| crystal | functional | remark | result |
|---|---|---|---|
| YScO3/Sr0.5Ca0.5HfO3 on BiAl0.25Sc0.75O3(001) | an ML model of a dielectric-dependent hybrid+SOC | this method failed a lab check | CBO (Sr0.5Ca0.5HfO3 − YScO3) -0.8 eV |
| PbHf0.25Ti0.75O3/barium germanate heterojunction, (001) orientation, at the in-plane lattice constant of BiScO3 | an ML model of a dielectric-dependent hybrid+SOC | this method failed a lab check | CBO (BaGeO3 − PbHf0.25Ti0.75O3) -1.7 eV |
| potassium tantalate/LaGa0.75Sc0.25O3 heterojunction, (001) orientation, at the in-plane lattice constant of PbSnO3 | an ML model of a dielectric-dependent hybrid+SOC | this method failed a lab check | CBO (LaGa0.75Sc0.25O3 − KTaO3) 2.5 eV |
| β-(In0.125Ga0.875)2O3/β-AlIn0.25Ga0.75O3 heterojunction, (001) orientation, at the in-plane lattice constant of β-Al1.25In0.25Ga0.5O3 | an ML model of a dielectric-dependent hybrid+SOC | this method failed a lab check | CBO (β-AlIn0.25Ga0.75O3 − β-In0.25Ga1.75O3) 0.7 eV |
| PbZr0.75Sn0.25O3/lead hafnate heterojunction, (001) orientation, at the in-plane lattice constant of Ba0.5Sr0.5HfO3 | an ML model of a dielectric-dependent hybrid+SOC | this method failed a lab check | CBO (PbHfO3 − PbZr0.75Sn0.25O3) 0.2 eV |
| Ba0.5Ca0.5HfO3/barium titanate heterojunction, (001) orientation, at the in-plane lattice constant of KSbO3 | an ML model of a dielectric-dependent hybrid+SOC | this method failed a lab check | CBO (BaTiO3 − Ba0.5Ca0.5HfO3) -2.0 eV |
| Na0.5Ag0.5TaO3/strontium hafnate heterojunction, (001) orientation, at the in-plane lattice constant of BiScO3 | an ML model of a dielectric-dependent hybrid+SOC | this method failed a lab check | CBO (SrHfO3 − Na0.5Ag0.5TaO3) 2.0 eV |
| Sr0.5Ca0.5TiO3/KTa0.5Sb0.5O3 heterojunction, (001) orientation, at the in-plane lattice constant of AgNbO3 | an ML model of a dielectric-dependent hybrid+SOC | this method failed a lab check | CBO (KTa0.5Sb0.5O3 − Sr0.5Ca0.5TiO3) 0.9 eV |
| β-AlIn0.25Ga0.75O3/β-Al1.25In0.25Ga0.5O3 heterojunction, (−201) orientation, at the in-plane lattice constant of β-Al1.5Ga0.5O3 | an ML model of a dielectric-dependent hybrid+SOC | this method failed a lab check | CBO (β-Al1.25In0.25Ga0.5O3 − β-AlIn0.25Ga0.75O3) 0.2 eV |
| KNb0.25Sb0.75O3/PbZr0.75Sn0.25O3 heterojunction, (001) orientation, at the in-plane lattice constant of BaSn0.5Ge0.5O3 | an ML model of a dielectric-dependent hybrid+SOC | this method failed a lab check | CBO (PbZr0.75Sn0.25O3 − KNb0.25Sb0.75O3) 1.6 eV |
| lanthanum indate/LaSc0.75In0.25O3 heterojunction, (001) orientation, at the in-plane lattice constant of LaScO3 | an ML model of a dielectric-dependent hybrid+SOC | this method failed a lab check | CBO (LaSc0.75In0.25O3 − LaInO3) 1.4 eV |
| strontium hafnate/Ca0.5Pb0.5ZrO3 heterojunction, (001) orientation, at the in-plane lattice constant of Ba0.5Pb0.5SnO3 | an ML model of a dielectric-dependent hybrid+SOC | this method failed a lab check | CBO (Ca0.5Pb0.5ZrO3 − SrHfO3) -0.6 eV |
| Ba0.5Sr0.5ZrO3/potassium tantalate heterojunction, (001) orientation, at the in-plane lattice constant of Ba0.5Ca0.5HfO3 | an ML model of a dielectric-dependent hybrid+SOC | this method failed a lab check | CBO (KTaO3 − Ba0.5Sr0.5ZrO3) -1.5 eV |
| β-(Al0.625Ga0.375)2O3/β-(Al0.375Ga0.625)2O3 heterojunction, (001) orientation, at the in-plane lattice constant of β-Ga2O3 | an ML model of a dielectric-dependent hybrid+SOC | this method failed a lab check | CBO (β-Al0.75Ga1.25O3 − β-Al1.25Ga0.75O3) -0.5 eV |
| PbZr0.5Ge0.5O3/SrHfO3 on SrTiO3(001) | an ML model of a dielectric-dependent hybrid+SOC | this method failed a lab check | CBO (SrHfO3 − PbZr0.5Ge0.5O3) 2.0 eV |
| β-Al0.25In0.25Ga1.5O3/β-(In0.125Ga0.875)2O3 heterojunction, (−201) orientation, at the in-plane lattice constant of β-Al0.75In0.5Ga0.75O3 | an ML model of a dielectric-dependent hybrid+SOC | this method failed a lab check | CBO (β-In0.25Ga1.75O3 − β-Al0.25In0.25Ga1.5O3) -0.1 eV |
| CaZrO3/SrHfO3 on BaGe0.25Ti0.75O3(001) | an ML model of a dielectric-dependent hybrid+SOC | this method failed a lab check | CBO (SrHfO3 − CaZrO3) 0.2 eV |
| β-Al1.25In0.5Ga0.25O3/β-Al0.75In0.25GaO3 heterojunction, (010) orientation, at the in-plane lattice constant of β-AlIn0.25Ga0.75O3 | an ML model of a dielectric-dependent hybrid+SOC | this method failed a lab check | CBO (β-Al0.75In0.25GaO3 − β-Al1.25In0.5Ga0.25O3) 0.1 eV |
| β-Al0.5In0.25Ga1.25O3/β-(Al0.75In0.25)2O3 heterojunction, (−201) orientation, at the in-plane lattice constant of β-Ga2O3 | an ML model of a dielectric-dependent hybrid+SOC | this method failed a lab check | CBO (β-Al1.5In0.5O3 − β-Al0.5In0.25Ga1.25O3) 0.7 eV |
| BaZr0.25Ge0.75O3/CaZr0.75Ti0.25O3 heterojunction, (001) orientation, at the in-plane lattice constant of Sr0.5Pb0.5TiO3 | an ML model of a dielectric-dependent hybrid+SOC | this method failed a lab check | CBO (CaZr0.75Ti0.25O3 − BaZr0.25Ge0.75O3) 0.9 eV |
| β-Al1.5Ga0.5O3/β-AlIn0.25Ga0.75O3 on β-Ga2O3(001) | an ML model of a dielectric-dependent hybrid+SOC | this method failed a lab check | CBO (β-AlIn0.25Ga0.75O3 − β-Al1.5Ga0.5O3) -0.7 eV |
| Ba0.5Ca0.5Zr0.25Sn0.75O3/K0.5Na0.5Ta0.5Nb0.5O3 heterojunction, (001) orientation, at the in-plane lattice constant of SrZrO3 | an ML model of a dielectric-dependent hybrid+SOC | this method failed a lab check | CBO (K0.5Na0.5Ta0.5Nb0.5O3 − Ba0.5Ca0.5Zr0.25Sn0.75O3) -1.1 eV |
| YLuO3/potassium niobate heterojunction, (001) orientation, at the in-plane lattice constant of SrTiO3 | an ML model of a dielectric-dependent hybrid+SOC | this method failed a lab check | CBO (KNbO3 − YLuO3) -3.9 eV |
| β-Al0.25In0.5Ga1.25O3/β-(In0.125Ga0.875)2O3 heterojunction, (−201) orientation, at the in-plane lattice constant of β-Al0.5Ga1.5O3 | an ML model of a dielectric-dependent hybrid+SOC | this method failed a lab check | CBO (β-In0.25Ga1.75O3 − β-Al0.25In0.5Ga1.25O3) 0.0 eV |